Predictions of a model fitted to DFT (not first-principles results).

With ML-r2SCAN, we obtain for YIr6Si4 (P-6m2) an ε$_{2}$^inter(0.75 eV) of 25.6. With ML-r2SCAN + spin-orbit coupling, we obtain for Sr$_{3}$Te$_{2}$Se (I4/mmm) a band gap E$_{g}$ including spin-orbit coupling (r2SCAN) of 1.92 eV. Calculations on the (100) facet of YLaS$_{3}$ (yttrium lanthanum sulfide) (Pnma) with ML-r2SCAN yield a scalar surface stress ½ Tr f (positive if tensile) of 0.81 N/m. Calculations on amorphous N49Zr36Si15 oxide with ML-r2SCAN with HSE06's shift (remark: a learned potential made the glass; this method failed a lab check) yield a refractive index (633 nm) of 1.890.